Formula & Space group & Case & Theory & Remark & Result \\
\hline
AcCe$_{2}$Hf$_{2}$AlSe$_{3}$O$_{11}$ & I4/mmm & O_Ce + Ce_O antisite pair, charge: 0 & ML-r2SCAN & - & energy required to interchange two atoms on nearby lattice sites 8.02 eV \\
HfPt$_{2}$ & I4/mmm & - & ML-r²SCAN+rVV10 & - & estimated electronic band gap 0.00 eV \\
BaSrMgIn & F$\bar{4}$3m & - & ML-r2SCAN & - & G 14.1 GPa \\
MgNi$_{2}$As$_{3}$ & Pcca & - & ML-r2SCAN & - & intraband plasma frequency 3.35 eV \\
ScSi (001) (Cmcm)/SrSnO$_{3}$ (010) (Pnma) stack, coincidence cell 3 & - & - & ML-r²SCAN+rVV10 with HSE06 band edges & this method failed a lab check & φ$_{Bn}$ -0.11 eV \\
BaF$_{2}$ (110) (Fm$\bar{3}$m)/ZnGa$_{2}$O$_{4}$ (100) (Fd$\bar{3}$m) interface & - & - & ML-r²SCAN+rVV10 & this method failed a lab check & work per unit area to separate the interface into two free surfaces 1.08 J/m² \\
Rh$_{3}$Pt$_{2}$P$_{2}$(31$\bar{1}$) slab & C2/m & - & ML-r2SCAN & - & work function φ 5.01 eV \\
LiAl3VN5 & P-1 & - & ML-r2SCAN & - & hole effective mass 2.13 m_0 \\
carborundum & P6$_{3}$mc & interstitial H & an ML model of the study of a defect (r²SCAN+rVV10, against HSE06's band edges) & further charges may be stable & ΔH$_{f}$ of the defect at E$_{F}$ = E$_{VBM}$ + E$_{g}$/2 in its most favorable growth limit 3.02 eV \\
LiAlGe$_{7}$P$_{2}$ & P2$_{1}$/m & temperature: 300 & ML-r2SCAN & - & mean κ$_{lat}$ at room temperature with no phonon–isotope scattering (r2SCAN phonon BTE) 6.3 W/m·K \\
Li$_{2}$O (111) (Fm$\bar{3}$m)/GaS (0001) (P6$_{3}$/mmc) heterojunction & - & - & ML-r²SCAN+rVV10 with HSE06 band edges & - & VBM of Li$_{2}$O relative to GaS 0.75 eV \\
Ca$_{6}$HfO$_{8}$ & Fm$\bar{3}$m & Zn-on-Ca substitution & ML-DD-RSH-CAM & further charges may be stable & E(1+/0) - E$_{VBM}$ 1.93 eV \\
Hf$_{4}$AlPtC$_{2}$(10$\bar{1}$1) slab & P$\bar{6}$m2 & - & ML-PBEsol & - & surface energy σ 2.16 J/m² \\
LiFeIr$_{2}$ & Fm$\bar{3}$m & - & ML-r2SCAN & - & intraband plasma frequency 5.60 eV \\
Pt (111)/MgO (110) interface & - & - & ML-r²SCAN+rVV10 with HSE06 band edges & - & φ$_{Bn}$ 3.63 eV \\
Cr$_{4}$Ni$_{2}$IrRh(112) slab & P4/mmm & - & ML-r2SCAN & - & adsorption energy of COOH calculated with the r²SCAN functional -1.88 eV \\